Estimated by a model fitted to DFT

formula & symmetry & case & method & migration barrier [eV] \\
\hline
monoclinic zirconium(IV) oxide (ZrO$_{2}$) & P2$_{1}$/c & Mo diffusing interstitially, monoclinic, q = 0 & ML-estimated r2SCAN & 2.71 \\
monoclinic hafnium(IV) oxide (HfO$_{2}$) & P2$_{1}$/c & Cr diffusing interstitially, monoclinic, q = +1 & surrogate HSE06 & 2.93 \\